In place of calculations or measurements, all entries below give a machine-learned model's estimate of what the named method would yield. Some random noise has been added.

With exchange and correlation described by ML-estimated r²SCAN, the segregation energy (dopant energy at the best interface site minus that inside the semiconductor) for the AuZn (relaxed from COD 1510322)/Ge (001) interface with one sulfur atom in an interstitial position (remark: an idealized interface) is -2.45 eV.
The table lists the ML-estimated HSE total complex binding energy (summed formation energies of the neutral constituents minus that of the neutral cluster) for a monovacancy with three Sb and one Zn substituted in its first shell in diamond cubic Si (No. 227) as about 6.6 eV.
Evaluating the binding energy (positive if they attract) (between neutral defects) for the silicon-chromium pair (Si_{Ca}–Cr_{Ca}) in calcium fluoride (CaF2) (No. 225) with ML-estimated HSE gives about -0.5 eV.
Property: binding energy (positive if they attract) (between neutral defects); system: Pd on Ga's site next to interstitial Ni in wurtzite GaN (P63mc); ML-estimated HSE value: about 2.90 eV.
With exchange and correlation described by ML-estimated HSE, the total association energy (energy released when the vacancy and all dopants come together, all species neutral) for a vacant site bordered by one P and one Al in substitutional positions in diamond cubic Si (Fd-3m) is 3.3 eV.
With exchange and correlation described by ML-estimated r²SCAN+rVV10, the relaxed separation work (lower of the values for leaving the impurity on the film or on the substrate) for Co (0001) on MoSi2 (001) with nitrogen at an areal density of 13.0 nm^-2 between them (remark: this method has passed no lab check, and failed one on pairs that react) is 2.2 J/m².
Question: For the (Hf_{Ge} + Pt_{Ge}) complex in diamond-cubic Ge, what is the complex binding energy (> 0 is attractive) for neutral defects in ML-estimated HSE? Answer: about 1.28 eV.
ML-estimated r²SCAN+rVV10 relaxed separation energy per unit area for ZnO (10-10) coated with Ir (111), with 9.0 sulfur atoms per square nanometre at the boundary (remark: this method failed a lab check: a work of adhesion's change between two substrates): 0.6 J/m².
ML-estimated HSE | a Cu-on-La substitution next to a Ca-on-La substitution in hexagonal lanthana | binding energy (positive if they attract) (between neutral defects) | about -0.2 eV
Turning to a single tin atom replacing Si at the Si (001) face beneath a layer of YGa2 (remark: an idealized interface), the ML-estimated r²SCAN dopant segregation energy amounts to -0.53 eV.
The predicted energy of segregation (dopant at the optimal interface site minus dopant in the semiconductor) for interstitial vanadium at the junction of Zn and SiGe (110) (remark: an idealized interface), using ML-estimated r²SCAN, is -2.06 eV.
The relaxed film-substrate work of separation for a film of La (111) on Al-terminated Ti3AlC2 (0001) with chlorine at a coverage of 0.89 ML at the interface (remark: not checked against measurements), according to ML-estimated r²SCAN, is about 0.7 J/m².
Entry for Bi on O's site next to interstitial N in hexagonal La2O3 (P-3m1): ML-estimated HSE binding energy of the complex (positive means attraction) for neutral pair from neutral constituents = about 1.0 eV.
For Os (0001) in contact with PbF2 (110) across an interface containing 5.1e14 atoms/cm² of oxygen (remark: this method failed a lab check: a work of adhesion's change between two substrates), we find the ML-estimated r²SCAN+rVV10 work of adhesion (energy per area to part the interface into relaxed surfaces, leaving the impurity where the energy is lower) to be about 0.4 J/m².
